Rough figures, taken from calculations and perturbed at random

Crystal, Symmetry, System, Functional, Remark, Result
θ-Al2O3, C2/m, Mg on Al's site, approximate HSE06, -, transition level above valence band (+1/0) 0.45 eV
BN, -, "O_i^0, hexagonal", approximate r2SCAN, -, migration barrier (within the (0 0 1) plane) 0.78 eV
low quartz (SiO2), -, F_i interstitial beside Hf at a Si site, approximate HSE06, Hf_Si–F_i can rearrange into a lower defect; F_i can rearrange into a lower defect, binding energy (positive if they attract) (Hf_Si(0) + F_i(-1) → Hf_Si–F_i(-1)) 0.75 eV
β-Ga2O3, -, C_O-Zr_Ga pair, approximate HSE06, -, charge-conserving binding energy for C_O(0) + Zr_Ga(+1) → C_O–Zr_Ga(+1) -0.36 eV
InGaAs2, -, "+1 state of Sb in interstitial configuration, ordered zinc-blende", approximate HSE06, "The search reached its limit of time before it had tried every likely hop, so a lower path is likelier than usual", kinetic barrier to long-range diffusion (along [1 0 0]) 0.93 eV
monoclinic HfO2, P21/c, substitutional Sn on the Hf sublattice beside In on the Hf site, approximate HSE06, -, ε(0/-1) − E_V 0.29 eV
rutile SnO2, -, "substitutional Sc on the Sn sublattice diffusing with a Sn vacancy, q = -5", approximate r2SCAN, "r2SCAN's barrier changed by -0.33 eV from the smaller supercell to the larger, so it may not be converged in the cell's size; The guest and the vacancy have formal charges of one sign, so they may repel, and be kept together only by the definition", diffusion barrier (in all three dimensions) 2.52 eV
zinc-blende GaP, F-43m, empty P lattice site paired with the Ga monovacancy at nearest-neighbour distance, approximate HSE06, v_Ga can rearrange into a lower defect; v_P can rearrange into a lower defect, binding energy (attraction positive) for v_Ga(-1) + v_P(+1) → v_Ga–v_P(0) 2.52 eV
bixbyite In2O3, -, Hf at a site normally held by In and the Ga-on-In substitution on neighbouring sites, approximate HSE06, -, defect-pair binding energy for Ga_In(0) + Hf_In(+1) → Ga_In–Hf_In(+1) 0.47 eV
4H-SiC, P63mc, V_C defect next to Si substituting for C, approximate HSE06, Si_C–v_C can rearrange into a lower defect, stabilization energy of the pair in Si_C(0) + v_C(+2) → Si_C–v_C(+2) 0.87 eV
Si, -, "substitutional O on the Si sublattice diffusing with a Si vacancy in charge state 0, diamond-cubic, unpaired electrons: 2", approximate r2SCAN, "If the spin changes on the way, to 0 unpaired electrons, the barrier in r2SCAN could be as low as 1.97 eV; If the spin changes on the way, to 0 unpaired electrons, the barrier in HSE06 could be as low as 2.16 eV; In r2SCAN, in the smaller cell, this record's own spin lies at only 1.89 eV at the highest saddle of the path with 0 unpaired electrons", migration barrier (in all three dimensions) 2.89 eV
monoclinic ZrO2, -, substitutional Si on the Zr site and the C_O substitutional defect on neighbouring sites, approximate HSE06, the host may rearrange around C_O(+4), defect-pair binding energy for C_O(+4) + Si_Zr(0) → C_O–Si_Zr(+4) 2.92 eV
HfZrO4, Pc, "O_i-O_i pair, an ordered alloy", approximate HSE06, O_i–O_i(-4) may not be converged, transition level above valence band (0/-4) 1.86 eV
wurtzite GaN, P63mc, complex of F at a site normally held by N and the Be-on-Ga substitution at nearest-neighbour separation, approximate HSE06, -, binding energy of the complex formed via Be_Ga(-1) + F_N(+2) → Be_Ga–F_N(+1) 1.93 eV
tungstenite (WS2), P63/mmc, vacancy left by a missing S atom with the Re_W substitutional defect as its nearest neighbour, approximate HSE06, the donor level of Re_W is probably too deep, energy released by the reaction Re_W(0) + v_S(0) → Re_W–v_S(0) 0.83 eV
hexagonal La2O3, -, 1NN complex of one Zr atom in place of a host La atom with Ge substituting for La, approximate HSE06, Ge_La–Zr_La(0) has rearranged away from the named sites; the host may rearrange around Ge_La–Zr_La(0), "energy lowering upon pairing, Ge_La(-1) + Zr_La(+1) → Ge_La–Zr_La(0) 0.89 eV"